Properties predicted by machine learning for materials that may not exist (not calculations)

compound	symmetry	system	theory	remark	result
C₃CrWY₂	Cm	neutral W vacancy, in the tungsten-rich limit	ML-r2SCAN	-	formation energy 3.45 eV
amorphous Zr74Ti26 oxynitride with 32% N	-	-	ML-r2SCAN with HSE06's shift	a learned potential made the glass; this method failed a lab check	estimated Tauc gap 3.23 eV
ZnFe2O4	Fd-3m	(210) surface	ML-r2SCAN	-	surface energy 1.42 J/m²
a-SiO₂/a-HfO₂ interface with RbO_x interlayer	-	-	ML-r2SCAN	a learned potential made the glass; this method failed a lab check; the HfO2 is largely crystalline	threshold shift -2.192 V